monoclinic SnO3 (P21/m) by ML-r2SCAN+rVV10 and r2SCAN -> highest polar longitudinal frequency 1053 cm-1
monoclinic Bi2PdO5 (P21/c) by ML-PBEsol+U -> highest polar longitudinal frequency 625 cm-1
orthorhombic Ca2NbAl3N6 (Cmc21) by ML-r2SCAN -> highest polar longitudinal frequency 924 cm-1
monoclinic Bi2MnSnS6 (Pc) by ML-r2SCAN+rVV10 and r2SCAN -> highest polar longitudinal frequency 339 cm-1
orthorhombic La3CuO2Se3 (Pnma) by ML-r2SCAN -> highest polar longitudinal frequency 488 cm-1
tetragonal SrMgZnN2 (I4mm) by ML-r2SCAN -> highest polar longitudinal frequency 748 cm-1
tetragonal VGeS4 (I41/a) by ML-r2SCAN+rVV10 and r2SCAN -> highest polar longitudinal frequency 457 cm-1
V2Zn7As14O47 (P-31m) by ML-r2SCAN -> highest polar longitudinal frequency 853 cm-1
orthorhombic Ca2ZnAs2 (Cmc21) by ML-r2SCAN -> highest polar longitudinal frequency 269 cm-1
tetragonal Ag2MgSiTe4 (I-42m) by ML-r2SCAN and r2SCAN+rVV10 -> highest polar longitudinal frequency 351 cm-1
monoclinic Na5VO5 (C2/c) by ML-r2SCAN -> highest polar longitudinal frequency 859 cm-1
rhombohedral CdAlSbSe (R3m) by ML-r2SCAN and r2SCAN+rVV10 -> highest polar longitudinal frequency 364 cm-1
Ba2HfSe3F2 (P2/c) by ML-r2SCAN and r2SCAN+rVV10 -> highest polar longitudinal frequency 442 cm-1
tetragonal Cs3PtF7 (P4/mbm) by ML-r2SCAN+U and HSE06 -> highest polar longitudinal frequency 601 cm-1
Mg3ZnSi6Ge2Se20 (P-1) by ML-r2SCAN and r2SCAN+rVV10 -> highest polar longitudinal frequency 491 cm-1
monoclinic SbON (C2/m) by ML-r2SCAN -> highest polar longitudinal frequency 1752 cm-1
triclinic Al2CN3 (P1) by ML-r2SCAN -> highest polar longitudinal frequency 1964 cm-1
KLiMnO2 (C2/m) by ML-r2SCAN+U and HSE06 -> highest polar longitudinal frequency 649 cm-1
SrYAlTiO6 (P21) by ML-r2SCAN -> highest polar longitudinal frequency 798 cm-1
hexagonal Na3Ca3AlAs4 (P63mc) by ML-r2SCAN and r2SCAN+rVV10 -> highest polar longitudinal frequency 366 cm-1
maleevite (BaSi2B2O8) by ML-r2SCAN -> highest polar longitudinal frequency 1268 cm-1
tetragonal HfSnO4 (I-4m2) by ML-r2SCAN -> highest polar longitudinal frequency 797 cm-1
monoclinic Ba2MoO5 (C2) by ML-r2SCAN -> highest polar longitudinal frequency 893 cm-1
Ca2FePO6 (P-1) by ML-r2SCAN+U and HSE06 -> highest polar longitudinal frequency 992 cm-1
cubic Tl2NiCl6 (Fm-3m) by ML-r2SCAN+U -> highest polar longitudinal frequency 302 cm-1
monoclinic CaTh(PO4)2 (C2/c) by ML-r2SCAN -> highest polar longitudinal frequency 1175 cm-1
triclinic RhPO4 (P-1) by ML-PBEsol+U -> highest polar longitudinal frequency 1153 cm-1
cubic Sc3GaN4 (P-43m) by ML-r2SCAN -> highest polar longitudinal frequency 728 cm-1
hexagonal Ac3NiInO7 (P63) by ML-r2SCAN and HSE06 -> highest polar longitudinal frequency 612 cm-1
tetragonal BGaN2 (I-42d) by ML-r2SCAN -> highest polar longitudinal frequency 1075 cm-1
trigonal BaZr(PO4)2 (P-3) by ML-r2SCAN -> highest polar longitudinal frequency 1202 cm-1
orthorhombic Rb2Sr2(CO3)3 (Cmcm) by ML-r2SCAN -> highest polar longitudinal frequency 1613 cm-1